Approximate values from a learned model for known or invented materials

Task: estimate the ML-r2SCAN+D3 result for amorphous Ga<sub>0.13</sub>Si<sub>0.87</sub> (remark: a learned potential made the glass).
Answer: formation energy E<sub>f</sub> -0.5 eV/atom